Predictions of a model fitted to DFT for real and hypothetical materials (not first-principles results)

Calculations on Al on Be's site in Be2Si2AsP3 in C2 (in the growth that favours it most) with ML-r2SCAN with HSE06 band edges (remark: further charges may be stable) yield a defect formation enthalpy with the Fermi energy at midgap of 0.29 eV.

With ML-r2SCAN, we obtain for the V3Rh/ZnTe(001) interface an interfacial energy γ of 1.35 J/m^2.

With ML-r2SCAN+rVV10, we obtain for rhombohedral Sb2Te3(0001) on monoclinic CuAl(10-1) (remark: this method failed a lab check) an ideal work of separation of 0.92 J/m^2.

Calculations on tetragonal XeIF7(112) with a TaN(10-10) (P-62m) overlayer with ML-r2SCAN+rVV10 with HSE06 band edges (remark: this method failed a lab check) yield an n-type Schottky barrier height of 1.30 eV.

Calculations on BaSi3 on amorphous SiO2 with ML-r2SCAN (remark: a learned potential made the glass) yield an unrelaxed work of separation of 1.23 J/m^2.

With ML-r2SCAN, we obtain for Y7B3 in Pnma, No. 62 a formation enthalpy of -0.18 eV/atom.

Calculations on Pt in W at 500 K with ML-r2SCAN yield a GB segregation free energy of -1.76 eV.

Calculations on Ag(111) on a SrMoO4(112) substrate with ML-r2SCAN+rVV10 (remark: this method failed a lab check) yield an ideal work of separation of 0.56 J/m^2.

With ML-PBEsol, we obtain for the (10-12) surface of DyNi4B in P6/mmm a vacuum work function of 4.18 eV.

With ML-r2SCAN, we obtain for Y2Sc2InNi5SnPt5 in Pc, No. 7 a formation enthalpy of -0.77 eV/atom.

Calculations on Sc3ZnO in Pm-3m with ML-r2SCAN yield a shear modulus of 82 GPa.

With ML-r2SCAN+rVV10, we obtain for melt-quenched amorphous Al0.42Ti0.35Ta0.23O1.905 (remark: a learned potential made the glass) a ΔE_f of -3.19 eV/atom.

Calculations on HfMgTi2Sb2 in I4mm, No. 107 with ML-PBEsol yield a predicted band gap of 0.00 eV.

With ML-RPBE, we obtain for Ca2Cu2Zn(101) in Immm, No. 71 an energy of adsorption of CO (GGA-RPBE) of -0.86 eV.

Calculations on Cr6Co5Ag10Pt4 in C2/c, No. 15 with ML-r2SCAN yield a K_0 of 130 GPa.

With ML-r2SCAN+rVV10, we obtain for monolayer GeS on AuAl2(111) an unrelaxed work of separation W_sep of 1.24 J/m^2.

With ML-r2SCAN, we obtain for Sr5Sc2In3Br10F15 in Pbcm, No. 57 (remark: without LO-TO splitting) a top zone-centre optical mode of 549 cm^-1.

With ML-r2SCAN, we obtain for B in the Pd matrix (T = 400 K) a GB segregation free energy of -0.41 eV.

Calculations on the Si0.875Ge0.0625Sn0.0625–Ge heterointerface (substrate: Ge(110)) with ML-HSE06 + SOC (remark: this method failed a lab check) yield a ΔE_v (Si0.875Ge0.0625Sn0.0625 relative to Ge) of -0.44 eV.

With an ML model of a dielectric-dependent hybrid + SOC, we obtain for the β-In0.5Ga1.5O3–β-Al0.25In0.25Ga1.5O3 heterointerface (substrate: β-Al0.25Ga1.75O3(001)) (remark: this method failed a lab check) a ΔE_c (β-Al0.25In0.25Ga1.5O3 relative to β-In0.5Ga1.5O3) of 0.37 eV.

With ML-r2SCAN+rVV10, we obtain for the (010) surface of Sb4Te3S3 in Pmc21 a surface energy σ of 0.32 J/m^2.

With ML-r2SCAN+rVV10, we obtain for melt-quenched amorphous In0.49Zn0.35Sn0.16O1.41 (remark: a learned potential made the glass) a ΔE_f of -1.71 eV/atom.

Calculations on Y2PbP in Cmcm with ML-r2SCAN+rVV10 yield a formation enthalpy of -1.27 eV/atom.

With ML-r2SCAN, we obtain for Ca2TaMoO6 in Fm-3m, No. 225 a shear modulus of 87 GPa.